formula & symmetry & system & theory & result \\
\hline
MgScPdAl & F$\bar{4}$3m & - & ML-r2SCAN & R(550 nm) 40.8 % \\
La$_{2}$Co$_{21}$Ni$_{2}$B$_{8}$ & P2$_{1}$/m & - & ML-r2SCAN & absorption cross section per particle volume (C$_{abs}$/V) for a small sphere immersed in water, 700 to 1350 nm 4.25 μm²/μm³ \\
InAlAs (In content 25%)/In$_{0.3125}$Al$_{0.6875}$As$_{0.5}$Sb$_{0.5}$ on InP(001) & - & - & ML-HSE06 + spin-orbit coupling & predicted band gap of In$_{0.25}$Al$_{0.75}$As 1.74 eV \\
HNaCdO$_{2}$ & C2/c & - & ML-r2SCAN + spin-orbit coupling & k-linear conduction-band spin-splitting coefficient 0.0000 eV Å \\
PbS$_{2}$ & P4$_{1}$2$_{1}$2 & at 300 K & ML-r2SCAN & lattice thermal diffusivity (D$_{lat}$) 0.55 mm²/s \\
CoPt$_{6}$Cu & C2/m & - & ML-r2SCAN & imaginary dielectric function ε$_{2}$ (interband only) at 5 eV 5.30 \\
Ga$_{2}$AgAl & Imm2 & - & ML-r2SCAN & negative of the ratio of the real to the imaginary part of the permittivity at 633 nm 0.88 \\
KLiFeO$_{2}$ & C2/m & - & ML-HSE06 & linear birefringence 0.140 \\